# Neural-network predictions for materials that may not exist

orthorhombic Hf₂Ga₂Ca₂O₉ (Pbcn), O vacancy
functional: ML-HSE06 hybrid DFT
remark: further charges may be stable
transition level above valence band (0/-1): 5.6 eV